crystal	space group	system	functional	remark	result
Mg2Si	Fm-3m	Sn on Mg's site, in the growth that favours it most	ML-r²SCAN with HSE06 band edges	further charges may be stable	formation energy (E_F = E_g/2) 1.36 eV
Sc2S5	#15	bromine substitutional on sulfur (BrS), Δμ at the growth limit of lowest defect ΔH_f	ML-r²SCAN+rVV10 with HSE06 band edges	further charges may be stable	formation energy (E_F = E_g/2) 1.37 eV
stannite-type Cu2CdGeTe4	-	nitrogen substitutional on tellurium (NTe), Δμ at the growth limit of lowest defect ΔH_f	ML-r²SCAN+rVV10 with HSE06 band edges	further charges may be stable	formation energy (E_F = E_g/2) 2.81 eV
BaTeO3	#62	antimony substitutional on tellurium (SbTe), Δμ at the growth limit of lowest defect ΔH_f	ML-r²SCAN with HSE06 band edges	further charges may be stable	formation energy (E_F = E_g/2) 0.83 eV
Hf2N2Se	#194	nitrogen antisite on the selenium site (NSe), Δμ at the growth limit of lowest defect ΔH_f	ML-r²SCAN with HSE06 band edges	further charges may be stable	formation energy (E_F = E_g/2) 2.29 eV
In2CF2	P-3m1	Fe on In's site, in the growth that favours it most	ML-r²SCAN+rVV10 with HSE06 band edges	further charges may be stable	formation energy (E_F = E_g/2) 1.81 eV
GeAs4Se8	#216	selenium monovacancy (VSe), Δμ at the growth limit of lowest defect ΔH_f	ML-r²SCAN+rVV10 with HSE06 band edges	further charges may be stable	formation energy (E_F = E_g/2) 0.84 eV
AgGaO2	#115	gallium self-interstitial (Ga_i), Δμ at the growth limit of lowest defect ΔH_f	ML-r²SCAN with HSE06 band edges	further charges may be stable	formation energy (E_F = E_g/2) 3.55 eV
Sc2ZnSnS4	#121	scandium monovacancy (VSc), Δμ at the growth limit of lowest defect ΔH_f	ML-r²SCAN with HSE06 band edges	further charges may be stable	formation energy (E_F = E_g/2) 0.25 eV
Cu2ZnGeTe2Se2	#5	hydrogen interstitial (H_i)	an ML model of the study of a defect (r²SCAN+rVV10, against HSE06's band edges)	further charges may be stable	energy of formation of the defect with the Fermi energy at the gap centre, in the growth limit that favours it 1.75 eV
Na3SbO4	#217	fluorine interstitial (F_i), Δμ at the growth limit of lowest defect ΔH_f	ML-r²SCAN with HSE06 band edges	further charges may be stable	formation energy (E_F = E_g/2) 2.46 eV
SrCaScInO5	P21/m	interstitial Sr, in the growth that favours it most	ML-r²SCAN with HSE06 band edges	further charges may be stable	formation energy (E_F = E_g/2) 3.35 eV